Neural-network predictions (not simulated directly).

| compound | space group | case | method | remark | result |
|---|---|---|---|---|---|
| glassy Fe46Ti30Zr24 | - | - | ML-r2SCAN | a learned potential made the glass | average atomic coordination 12.4 |
| monoclinic ordered Cs0.5K0.5Cl3 | P2/m | - | ML-r²SCAN shifted to the HSE06 gap + spin-orbit coupling | - | Abbe number 10.0 |
| tetragonal Ba5CaSn3O9 | P4/n | - | ML-r2SCAN | - | Debye temperature from the first moment of the phonon density of states 431 K |
| SrAl4O7 | Pmn21 | (110) surface | ML-r²SCAN+rVV10 | - | energy of filled surface states above the top of the valence band 1.29 eV |
| Sr8Ca16Y6Pd6O39 | P21/c | at 300 K | ML-r²SCAN+U | - | phonon thermal diffusivity 1.33 mm²/s |
| Fm-3m Co2FeAl(111)/I222 Ag2BaSnS4(010) interface | - | - | ML-r²SCAN+rVV10 | - | interfacial dipole -0.98 eV |
| tetragonal Cu4SnS4 | I-42m | - | ML-r2SCAN | - | maximum thickness-mode electromechanical coupling coefficient k_t² 0.16 % |
| BaYNaSe2S | Cmcm | - | ML-r2SCAN | - | stiffness matrix element C66 30.8 GPa |
| AcTi18Al5Ga9 | P3m1 | - | ML-r2SCAN | - | ε_2^inter(1.5 eV) 26.8 |
| Zr2CoNi3N3 | P-6m2 | - | ML-r2SCAN | - | magnetic energy difference ΔE = E_other − E_FM (lowest-energy other order) -4 meV per magnetic atom |
| monoclinic LiAuBr4 | P21/c | - | ML-r²SCAN + spin-orbit coupling | - | E_g (r2SCAN+SOC) 1.17 eV |
| tetragonal BaPd4Ag2 | I4/mmm | - | ML-r2SCAN | - | R(450 nm) 44.3 % |
| monoclinic NiPtSi2 | P21/m | - | ML-r2SCAN | - | phonon free energy at 1000 K -317 meV atom⁻¹ |
| trigonal elemental sulfur | P3121 | substitutional F (FS), optimal growth conditions for forming the defect | ML-r²SCAN+rVV10 with HSE06 band edges | further charges may be stable | formation energy at the VBM for charge state 0 1.13 eV |
| hexagonal BiTeF | P63mc | - | ML-r²SCAN+rVV10 and r²SCAN | - | polaron mass for holes 0.89 m_0 |
| rhombohedral Y2InTe4 | R-3m | - | ML-r2SCAN | - | unscreened Drude ħω_p 1.95 eV |
| La2NBe | Cmcm | - | ML-r2SCAN | - | 400–700 nm absorption cross section per volume of a sphere in water in the small-particle limit 28.7 μm²/μm³ |
| orthorhombic Ca6GeN4 | Cmcm | - | ML-r2SCAN | - | stiffness matrix element C44 43.4 GPa |
| tetragonal AgGa6La | P4/nmm | - | ML-r2SCAN | - | root-mean-square Fermi velocity 8.2 ×10⁵ m/s |
| VSb2 | P21/m | - | ML-r2SCAN | - | phonon free energy at 1000 K -415 meV atom⁻¹ |
| hexagonal Y2PtZn3 | P63/mmc | - | ML-r2SCAN | - | λ at the reflectance dip 438 nm |
| Mg4Ti2FePt2Rh9 | C2/m | - | ML-r2SCAN | - | ε_2^inter(2 eV) 30.5 |
| monoclinic Ir2Co | C2/m | - | ML-r2SCAN | - | worst-axis ρ_0λ 13.0 ×10⁻¹⁶ Ω m² |
| monoclinic C9H15CaO12 | C2/c | - | ML-r²SCAN+rVV10 shifted to the HSE06 gap | - | estimated energy difference ΔE (absorption onset minus band gap) 0.067 eV |